| crystal | space group | theory | ideal solar conversion efficiency of a 0.5 micron thick PV cell without phonon-assisted absorption [%] |
|---|---|---|---|
| C12H18Br4N4Zn | P-1 | ML-r²SCAN+rVV10 shifted to the HSE06 gap | 0.7 |
| Ac4Ti3PbO14 | C2/m | ML-r²SCAN shifted to the HSE06 gap | 0.8 |
| NaLi2La2CO6 | P-4m2 | ML-r²SCAN+rVV10 shifted to the HSE06 gap | 2.9 |
| Ge10H9I4As3Pt | P21/m | ML-r²SCAN+rVV10 shifted to the HSE06 gap | 23.5 |
| YSc2Cu7Pt2S12 | C2/c | ML-r²SCAN shifted to the HSE06 gap | 27.1 |
| NaHgOCl | Pmma, No. 51 | ML-r²SCAN+rVV10 shifted to the HSE06 gap | 0.5 |
| C₁₃H₉NO₂ | P2₁, No. 4 | ML-r²SCAN+rVV10 shifted to the HSE06 gap | 2.0 |
| Ba₄TiAs₄ | P4₂/nmc, No. 137 | ML-r²SCAN+rVV10 shifted to the HSE06 gap | 29.0 |
| Na2BeGeTe4 | I-4 | ML-r²SCAN+rVV10 shifted to the HSE06 gap | 16.9 |
| TlHgSbBr | R-3m | ML-r²SCAN+rVV10 shifted to the HSE06 gap | 11.8 |
| Mn₂BeZnS₄ | P4̄m2, No. 115 | ML-r²SCAN shifted to the HSE06 gap | 0.9 |
| Ca₂Ni₂SF₆ | Fd3̄m, No. 227 | ML-r²SCAN+U shifted to the HSE06 gap | 0.0 |
| MoInF7 | P21/c | ML-r²SCAN shifted to the HSE06 gap | 2.2 |
| CuPdTeO₆ | P2₁, No. 4 | ML-r²SCAN shifted to the HSE06 gap | 12.0 |
| NaTlCoF₄ | P2₁/m, No. 11 | ML-r²SCAN+U+rVV10 shifted to the HSE06 gap | 0.0 |
| Cs₂Al₂TeS₃ | Cm, No. 8 | ML-r²SCAN+rVV10 shifted to the HSE06 gap | 0.0 |
| Li2YPrSe4 | P2/m | ML-r²SCAN shifted to the HSE06 gap | 3.8 |
| Ca₃Ac₃YP₃H₉ | Cmcm, No. 63 | ML-r²SCAN shifted to the HSE06 gap with spin–orbit coupling | 16.2 |
| CaNaP₃O₉ | P1̄, No. 2 | ML-r²SCAN shifted to the HSE06 gap | 0.0 |
| Rb₂Y₁₂Se₃O₁₆ | P1, No. 1 | ML-r²SCAN shifted to the HSE06 gap with spin–orbit coupling | 0.3 |
| Ca₃GeSe | Pm3̄m, No. 221 | ML-r²SCAN shifted to the HSE06 gap | 14.8 |
| Ca₂Pd₃O₈ | C2/m, No. 12 | ML-r²SCAN shifted to the HSE06 gap | 4.8 |
| Cs₃TlW₂O₄F₈ | P2₁/c, No. 14 | ML-r²SCAN+rVV10 shifted to the HSE06 gap | 0.1 |
| Ta₃Mo₃P₂O₁₇ | P6̄, No. 174 | ML-r²SCAN+U shifted to the HSE06 gap | 20.1 |